| compound | space group | case | method | result |
|---|---|---|---|---|
| Ta4Co3WAl16 | P222 | (311) surface | ML-RPBE | adsorption energy of N by RPBE -1.4 eV |
| SrLaCuTe3 | Pnma | (100) surface | an ML model of the study of adsorption in HSE06 (starting from r2SCAN+rVV10's structures) | adsorption energy of H by HSE06 1.0 eV |
| YMgPO2N2 | Pnma | (001) surface | an ML model of the study of adsorption in HSE06+D4 (starting from r2SCAN's structures) | adsorption energy of CO by HSE06+D4 -0.8 eV |
| TaZn2Al | P4/mmm | (111) surface | ML-RPBE | adsorption energy of H by RPBE -0.6 eV |